formula  symmetry  case  theory  remark  result
orthorhombic Be₄NiO₅  Cmc2₁, No. 36  Ni–Be exchange defect, charge: 0  ML-r2SCAN+U  -  total energy change on exchanging the positions of two nearby atoms 0.6 eV
rhombohedral Tl₂In₂H₃F₉  R3̄, No. 148  -  ML-r2SCAN meta-GGA  -  me* 0.8 m_0
amorphous Si74Y17Ge9 oxide  -  -  ML-r2SCAN+rVV10  a learned potential made the glass  formation energy per atom -3.0 eV/atom
amorphous Ta₂O₅-La₂O₃-HfO₂ (molar ratio 31.5:29.8:38.7)  -  -  ML-r2SCAN with HSE06's shift  a learned potential made the glass; this method failed a lab check  predicted Eg (Tauc) 5.1 eV
amorphous Sb76Mg16Zr8 oxide  -  -  ML-r2SCAN meta-GGA  a learned potential made the glass  predicted Eg (with band tails) 2.6 eV
Pd8Al3  Cmm2  -  ML-r2SCAN meta-GGA  -  predicted band gap Eg 0.0 eV
La2GaGe2P  P4/mmm  -  ML-r2SCAN meta-GGA  -  plasma energy ħω_p 4.4 eV
Ba8Co3CuSiAg24Pd3  I4/m  -  ML-r2SCAN meta-GGA  -  plasma energy ħω_p 2.1 eV